Estimated by a model fitted to DFT

## orthorhombic ZrPtGe (001)/tetragonal CoGa$_3$ (100) interface
ML-estimated r²SCAN+rVV10 results
work of separation: 2.78 J/m²